Estimates for ideal, clean interfaces

{"compound": "Au(001) on LaPO4(010) (monazite structure)", "method": "ML-r2SCAN+rVV10", "remark": "this method failed a lab check: a work of adhesion's change between two substrates", "ideal work of separation (W_sep) [J/m2]": 0.55}
{"compound": "Ni2Si(101)/Pt(100) junction", "method": "ML-r2SCAN+rVV10", "separation work [J/m2]": 4.53}